# Properties predicted by machine learning for materials that may not exist

diamond(111) with a Ta5Si3 overlayer was studied in ML-r²SCAN with HSE06 band edges (remark: this method failed a lab check), where its n-type Schottky barrier height equals 4.23 eV.